Surrogate-model predictions

## NiS(11-20) (R3m) covered by NiB(010) (Cmcm)
estimated r2SCAN+rVV10 results
work of separation: 1.69 J/m²

## K(110)/rutile-structured GeO2(100)
estimated r2SCAN+rVV10 results
remark: this method failed a lab check: a work of adhesion's change between two substrates
work of separation: 1.11 J/m²

## CuGaSe2(103) (I-42d) covered by Pt2Si(112) (I4/mmm)
estimated r2SCAN+rVV10 results
remark: this method failed a lab check: work of separation
work of separation: 1.44 J/m²

## Fm-3m Cu(100) on Fm-3m NaCl(100)
estimated r2SCAN+rVV10 results
remark: this method failed a lab check: work of separation
work of separation: 0.39 J/m²